1. Na2LiMn3V3O15 in R3: ML-r2SCAN+U modulus of rigidity (G) 44.8 GPa
2. ZnCu2SiTe4 in I-42m, Cu/Zn site exchange, charge: 0: ML-r2SCAN+rVV10 formation energy of a close antisite pair 0.14 eV
3. Zr12Na3C8O8 in Fmmm: ML-r2SCAN meta-GGA K_0 142 GPa
4. Ba0.5Ca0.5Hf0.25Sn0.75O3/KTa0.25Nb0.75O3 heterostructure, coherently strained to (001)-oriented KTaO3: an ML model of a dielectric-dependent hybrid + SOC (remark: this method failed a lab check) VBM of Ba0.5Ca0.5Hf0.25Sn0.75O3 relative to KTa0.25Nb0.75O3 -0.56 eV
5. amorphous Ni72P28: ML-r2SCAN meta-GGA (remark: a learned potential made the glass) volumetric mass density 7.70 g/cm³
6. Li(110) on a WO3(010) (monoclinic tungsten trioxide type) substrate: ML-r2SCAN+rVV10 with HSE06 band edges Φ_Bn -0.08 eV
7. intermetallic SrCaRu in C2/m, (010) surface: ML-r2SCAN+rVV10 work function Φ 2.78 eV
8. magnesium tin sulfide MgSn18S41 in P1: ML-r2SCAN meta-GGA r2SCAN high-frequency relative permittivity 6.34
9. intermetallic CaMg2Ag2Sn2 in R-3m: ML-HSE06 hybrid DFT estimated band-gap energy 0.00 eV
10. Ni(111) on a WB(112) (α-MoB type) substrate: ML-r2SCAN+rVV10 (remark: this method failed a lab check) reversible work per unit area to separate the interface into two free surfaces 4.52 J m-2
11. BZrSbO6 in P-31c: ML-r2SCAN meta-GGA hole eff. mass 3.8 m_e
12. Ti2NAs in P6_3/mmc, (0001) surface: ML-RPBE RPBE adsorption energy of H -0.86 eV
13. calcium thorium hydride Ca2ThH8 in Immm: ML-r2SCAN meta-GGA electron effective mass 0.92 m_e
14. Bi2GdO4Cl in P4/mmm: ML-r2SCAN meta-GGA formation energy per atom -2.20 eV atom⁻¹
15. Ag2K4AsP in P1: ML-r2SCAN and r2SCAN+rVV10 clamped-ion dielectric permittivity ε(∞) 6.05
16. AgMn(SeO4)2 in C2/m: ML-r2SCAN meta-GGA hole eff. mass 4.7 m_e
17. vanadium cobalt gallium silicide V4Co8Ga3Si in Pm-3m: ML-r2SCAN meta-GGA modulus of rigidity (G) 108 GPa
18. Co3Ge10Ir10Pd in P4/mmm: ML-r2SCAN meta-GGA formation energy per atom -0.17 eV atom⁻¹
19. a-Hf0.8Lu0.2O1.38N0.35/4H-SiC insulator-semiconductor interface: ML-r2SCAN with hybrid band edges (remark: a learned potential made the glass; this method failed a lab check) conduction band discontinuity (Hf0.8Lu0.2O1.38N0.35 relative to 4H-SiC) 0.31 eV
20. SiS2(100)/rhombohedral BaTiO3(11-20) stack: ML-r2SCAN+rVV10 (remark: this method failed a lab check) work per unit area to separate the interface into two free surfaces 0.28 J m-2
21. InCsSi7Te12 in P1, temperature: 300: ML-r2SCAN meta-GGA average LTC at room temperature excluding isotope scattering, from r2SCAN Boltzmann transport calculations 0.240 W m⁻¹ K⁻¹
22. bismuth scandium oxide BiScO4 in Cmmm, Au atom occupying a Bi lattice site: ML-HSE06 hybrid DFT (remark: further charges may be stable) acceptor level (0/-1) above E_v 1.30 eV
23. Sr3SnO(110)/CaMg2As2(10-11) stack: ML-r2SCAN+rVV10 (remark: this method failed a lab check) work per unit area to separate the interface into two free surfaces 0.70 J m-2
24. scheelite NbLaO4, W atom occupying a Nb lattice site: ML-HSE06 hybrid DFT (remark: further charges may be stable) donor level (+1/0) above E_v 4.36 eV